# Output of a DFT surrogate for real and hypothetical materials (not calculations)

* CoAl(110)–V-ended aluminium diboride-type VB2(0001) interface: ML-r2SCAN+rVV10 (remark: this method failed a lab check) work of separation 4.97 J/m²
* Cu(111)–rhombohedral trifluoride-type AlF3(10−10) interface: ML-r2SCAN+rVV10 (remark: this method failed a lab check) work of separation 0.23 J/m²